{"formula": "Bi12TiO20", "sg": "I23", "case": "Bi vacancy, in the growth that favours it most", "xc": "ML-r²SCAN with HSE06 band edges", "remark": "further charges may be stable", "formation energy with Fermi level at valence band top (charge +1) [eV]": 2.8}
{"formula": "HfWO5", "sg": "P-1, #2", "xc": "ML-r²SCAN+rVV10", "volume [Å³ per atom]": 12}
{"formula": "Y3Al3Si2", "sg": "Cmcm", "xc": "ML-DFT (r2SCAN)", "absorption of a small sphere in water (400 to 700 nm) [μm²/μm³]": 14}
{"formula": "Rb5W2Br3O16", "sg": "Pmmn", "xc": "ML-DFT (r2SCAN)", "elastic constant (C66) [GPa]": 12}